compound & space group & method & reflectivity for light of wavelength 450 nm [%] \\
\hline
Hf$_{2}$CuSi$_{2}$ & #12 & ML-r2SCAN meta-GGA & 46.7 \\
Ga3UIr8 & R-3m & ML-r²SCAN+U & 58.8 \\
RhAgGa$_{2}$ & #123 & ML-r2SCAN meta-GGA & 49.0 \\
CeLaMn10 & Pmmm & ML-r2SCAN meta-GGA & 48.6 \\
RhSnAs$_{4}$ & #15 & ML-r²SCAN+rVV10 & 51.1 \\
CuSi2V & P4/mmm & ML-r2SCAN meta-GGA & 50.9 \\
AlV$_{2}$Cu & #99 & ML-r2SCAN meta-GGA & 56.5 \\
Se$_{2}$ScMg & #99 & ML-r2SCAN meta-GGA & 19.8 \\
Mg$_{3}$Mn$_{2}$CoAu$_{6}$ & #59 & ML-r2SCAN meta-GGA & 61.3 \\
TiCoRh$_{2}$N & #123 & ML-r2SCAN meta-GGA & 56.4 \\
LaMg$_{4}$Pt & #51 & ML-r2SCAN meta-GGA & 58.5 \\
Ba$_{2}$Au$_{5}$Si & #107 & ML-r2SCAN meta-GGA & 45.5 \\
YFeAuAl & #216 & ML-r2SCAN meta-GGA & 46.7 \\
ScAg$_{2}$Zn$_{4}$ & #139 & ML-r2SCAN meta-GGA & 54.2 \\
Ca$_{3}$Mg$_{2}$Ni$_{6}$P$_{4}$ & #12 & ML-r²SCAN+rVV10 & 41.0 \\
Ni$_{2}$RhSi & #123 & ML-r2SCAN meta-GGA & 61.7 \\
Ca$_{2}$InBi$_{4}$ & #139 & ML-r²SCAN+rVV10 & 64.9 \\
Zn4Ga3Al4 & Amm2 & ML-r2SCAN meta-GGA & 88.6 \\
Y$_{2}$ZnCGe & #59 & ML-r2SCAN meta-GGA & 41.2 \\
HfTiNbPd & #99 & ML-r2SCAN meta-GGA & 52.1 \\
BaAg3Sc2 & C2/m & ML-r2SCAN meta-GGA & 45.6 \\
Mg$_{2}$InGa$_{6}$ & #12 & ML-r2SCAN meta-GGA & 82.6 \\
Sc$_{2}$Ni$_{3}$Al$_{9}$ & #15 & ML-r2SCAN meta-GGA & 54.3 \\
HfZr$_{5}$Sn$_{6}$ & #47 & ML-r2SCAN meta-GGA & 47.0 \\
LaInAuZn2 & Imm2 & ML-r2SCAN meta-GGA & 50.9 \\
YFeRu6 & P4/mmm & ML-r2SCAN meta-GGA & 66.6 \\
CuSi$_{3}$Ge$_{9}$As$_{6}$Rh$_{2}$ & #12 & ML-r2SCAN meta-GGA & 46.3 \\
TiNbCu2In4 & P4mm & ML-r2SCAN meta-GGA & 51.4 \\
BaAgPtGa & R3m & ML-r²SCAN+rVV10 & 41.2 \\
Zr$_{2}$CuZn & #123 & ML-r2SCAN meta-GGA & 47.4 \\
Sr2Ni3PtAu4 & P4/mmm & ML-r²SCAN+rVV10 & 50.5 \\
La$_{2}$PdPt$_{3}$Sc$_{4}$ & #115 & ML-r2SCAN meta-GGA & 35.8 \\